Estimates for ideal, clean interfaces

Calculations on a film of Fd-3m Fe3O4(110) on P4/mbm V3B2(201) with ML-predicted r2SCAN+rVV10 yield a separation work of 3.45 J/m2. With ML-predicted r2SCAN+rVV10, we obtain for a film of Fd-3m YPt2(110) on P-3m1 TiSe2(0001) a separation work of 1.38 J/m2. With ML-predicted r2SCAN+rVV10, we obtain for a film of Cmcm LaRh(010) on Fm-3m ScN(100) (remark: this method failed a lab check: work of separation) a separation work of 0.95 J/m2. With ML-predicted r2SCAN+rVV10, we obtain for a film of Pm-3m VRh3(110) on P42/mnm CoF2(100) (remark: this method failed a lab check: work of separation) a separation work of 1.73 J/m2. Calculations on Pm-3m MgPd(100) on R3m GeTe(11-20) with ML-predicted r2SCAN+rVV10 (remark: this method failed a lab check: work of separation) yield a separation work of 1.96 J/m2. Calculations on a film of I4/mcm Hf2Ge(112) on Pm-3m ThTe(110) with ML-predicted r2SCAN+rVV10 yield a separation work of 2.48 J/m2. Calculations on a film of Pnma GeSe(001) on P6/mmm Li3N(10-10) with ML-predicted r2SCAN+rVV10 yield a separation work of 1 J/m2. With ML-predicted r2SCAN+rVV10, we obtain for a film of Pm-3m TbZn(111) on F-43m AlSb(111)B (remark: this method failed a lab check: work of separation) a separation work of 2.39 J/m2. With ML-predicted r2SCAN+rVV10, we obtain for a film of P63/mmc Ti2AlN(10-10) on P63/mmc BaAgP(10-10) (remark: this method failed a lab check: work of separation) a separation work of 0.76 J/m2. With ML-predicted r2SCAN+rVV10, we obtain for a film of Pm-3m PaIr3(100) on P4/mbm V3B2(100) a separation work of 6.86 J/m2. Calculations on P-6m2 MoC(10-11) on Pmmn Ag3Sn(100) with ML-predicted r2SCAN+rVV10 yield a separation work of 2.42 J/m2. With ML-predicted r2SCAN+rVV10, we obtain for Pm-3m SrHg(111) on Fm-3m Al(110) a separation work of 1.41 J/m2. Calculations on a film of Fm-3m BaF2(111) on Fm-3m HfO2(111) with ML-predicted r2SCAN+rVV10 yield a separation work of 0.65 J/m2. With ML-predicted r2SCAN+rVV10, we obtain for a film of Cmcm YGe3(001) on P-3m1 Sc2C(0001) a separation work of 2.63 J/m2. Calculations on a film of Im-3m W(110) on P63/mcm Hf5Si3(0001) with ML-predicted r2SCAN+rVV10 yield a separation work of 4.66 J/m2. With ML-predicted r2SCAN+rVV10, we obtain for Cu3Au(111) on C(110) (diamond structure) (remark: this method failed its lab check) an ideal work of separation (W_sep) of 2.67 J/m2. Calculations on a film of I4/mmm WSi2(101) on R-3m UO2F2(0001) with ML-predicted r2SCAN+rVV10 (remark: this method failed a lab check: work of separation) yield a separation work of 0.74 J/m2. Calculations on a film of I4/mmm WSi2(001) on I4/mmm Pa(110) with ML-predicted r2SCAN+rVV10 yield a separation work of 3.69 J/m2. With ML-predicted r2SCAN+rVV10, we obtain for a film of P63/mmc Cd(0001) on I4/m Ga2Te5(121) (remark: this method failed a lab check: work of separation) a separation work of 0.61 J/m2. With ML-predicted r2SCAN+rVV10, we obtain for a film of Fd-3m LiZn(110) on Pm-3m LiTl(100) a separation work of 1.41 J/m2. With ML-predicted r2SCAN+rVV10, we obtain for a film of P21/m HfTe3(001) on I4/mmm Sr2TiO4(001) (remark: this method failed a lab check: work of separation) a separation work of 0.49 J/m2. With ML-predicted r2SCAN+rVV10, we obtain for a film of Pm-3m LuMg(100) on C2/m Ga2O3(100) (remark: this method failed a lab check: work of separation) a separation work of 2.72 J/m2. Calculations on a film of Pm-3m TaIr3(111) on Fm-3m Cs2GeF6(111) with ML-predicted r2SCAN+rVV10 (remark: this method failed a lab check: work of separation) yield a separation work of 0.36 J/m2. With ML-predicted r2SCAN+rVV10, we obtain for a film of P63/mmc Pm(0001) on F-43m InSb(111)A (remark: this method failed a lab check: work of separation) a separation work of 2.2 J/m2.